Surrogate-model predictions

Within ML-DFT-HSE06, a carbon–chlorine defect pair (C_i–Cl_P) in cubic InP (F-43m) is found to have a binding energy (positive if they attract) (Cl_P(+1) + C_i(0) → Cl_P–C_i(+1)) of 1.19 eV.
Within surrogate DFT-HSE06, a hydrogen–titanium defect pair (H_i–Ti_Ga) in β-Ga2O3 (C2/m) is found to have a binding energy (positive if they attract) (Ti_Ga(+1) + H_i(+1) → Ti_Ga–H_i(+2)) of -0.39 eV.
A fluorine–magnesium defect pair (F_i–Mg_Si) in diamond cubic Si (Fd-3m) was studied in estimated DFT-HSE06, where its binding energy (positive if they attract) (Mg_Si(-2) + F_i(+1) → Mg_Si–F_i(-1)) equals 1.74 eV.
Within ML-estimated DFT-HSE06, Cd on Mg's site next to a vacancy of Mg in MgO (Fm-3m) is found to have a binding energy (positive if they attract) (Fermi level at the conduction band's bottom) of 0 eV.